Estimates, from a fitted model

# ML-estimated band gap [eV]; ML-estimated formation enthalpy [eV/atom]; ML-estimated hardness H [GPa]; ML-estimated melting temperature T_m [kelvin]
Br2Na5PS4 3.44 -1.3 1.0 870
strontium aluminum gallium oxide (SrAlGaO4) 5.67 -3.0 6.9 1900
AgAsRbSe3 1.67 -0.49 0.9 740
aluminum indium nitride (Al0.06In0.94N) 1.13 -0.17 8 1700
Ho2Hf2Se2S5 1.50 -2.0 3.2 1800
Li4Mn2Sb3Br17 2.68 -1.1 0.66 600
Er4O4Te4Ti 0.17 -2.6 4.0 1700
NaBiS1.98Se0.02 0.91 -0.76 1.0 1100
MgRu2O6 0.26 -1.5 9 1500
SrNa0.04Li0.96SbS3 2.18 -1.3 1.7 1000
RbHo1.9Sm0.1Ag3Te5 (space group Cmcm) 1.25 -1.0 1.4 1300
MnAs4 0.31 -0.17 5.3 1000
gallium aluminum antimonide (Ga0.97Al0.03Sb) 0.75 -0.22 4.3 960
K2SnHg4O7 2.57 -1.1 2.3 1000
barium niobium gallium oxide (Ba2NbGaO6) 3.68 -3.0 10 2100
lithium silver gallium telluride (Li0.04Ag0.96GaTe2) 1.33 -0.33 1.9 980